At the ML-HSE06 + spin-orbit coupling level, InAs0.75P0.25/AlAs on GaSb(001) shows a predicted bandgap of InAs0.75P0.25 of 0.42 eV.
According to ML-r2SCAN+U, Li4MnCoF8 [P1] has a volume magnetization μ_0M of 0.23 T.
At the ML-DFT (r2SCAN) level, YScReB8Mo [Pbam] shows a lowest principal unscreened plasma frequency of 2.2 eV.
According to ML-DFT (r2SCAN), Rh2HgAs [Pmn2_1] has a SOC-corrected formation energy of -0.2 eV atom⁻¹.
At the ML-DFT (r2SCAN) level, Ca2GeZn [Fm-3m] shows a modulus of hydrostatic compression of 43 GPa.
At the ML-DFT (r2SCAN) level, TaNb12Au3 [Pmmm] shows an E_coh of 6.1 eV atom⁻¹.
According to ML-r2SCAN and HSE06, BaAgB3S6 [Cc] has a maximum effective transverse piezoelectric stress constant of a clamped thin film of 0.18 C/m².
At the ML-DFT (PBEsol) level, Ge5As6 [Cmmm] shows a tensile modulus of 73 GPa.